Learned estimates of DFT results

crystal; symmetry; system; method; remark; result
β-(Al0.75Ga0.25)2O3/β-Al0.25In0.5Ga1.25O3 interface, pseudomorphic on β-Al1.25In0.5Ga0.25O3(−201); -; -; an ML model of a dielectric-dependent hybrid + SOC; this method failed a lab check; electron barrier from the first layer into the second -1.17 eV
Cmcm MgTi2O5(001) with a Pm-3m LaAlO3(110) overlayer; -; -; ML-r²SCAN+rVV10 with HSE06 band edges; -; valence offset (film less substrate) 0.48 eV
Au6WO12; R-3; -; ML-r²SCANh; without LO-TO splitting; highest zone-center phonon 849 cm-1
K2TiOS2; C2/c; -; ML-r2SCAN; -; formation energy -1.99 eV/atom
MoBe3 (111); P4/mmm; -; ML-r2SCAN; -; work function 4.94 eV
Mn4Ga11; P-1; -; ML-r2SCAN; -; formation energy -0.09 eV/atom
Ba2CaAl2As4; C2/m; Li_Ca; ML-r²SCAN+rVV10 with HSE06 band edges; further charges may be stable; transition level above valence band (+1/0) 0.01 eV
P63/mmc InSe(0001) with a R-3m RbSmO2(10-14) overlayer; -; -; ML-r²SCAN+rVV10 with HSE06 band edges; 4f levels left out; valence offset (film less substrate) 0.43 eV
amorphous La48Si33Hf19 oxide; -; -; ML-r²SCAN with HSE06's shift; "a learned potential made the glass; this method failed a lab check"; predicted Tauc gap 5.90 eV
Mn4AlSnGe; P6/mmm; -; ML-r2SCAN; -; plasma frequency 3.25 eV
NF3·3HF (11-20); R-3; from the bulk band edges; ML-HSE06; -; ionization potential 10.71 eV
C15H11ClO4; P21; -; ML-r2SCAN; -; hole mass 10.2 m_e
Sr3ZrNb2Ga3O12; P-3; -; ML-GW (G0W0@r²SCAN); -; predicted band gap 1.08 eV
Zr7C5 (101); C2/m; -; ML-r2SCAN; -; work function 3.37 eV
Sc3Cu3Si2; Cmcm; -; ML-r2SCAN; -; predicted band gap 0.00 eV
Sc2SiGe2S9; C2/m; -; ML-r²SCAN+rVV10; -; formation energy -1.06 eV/atom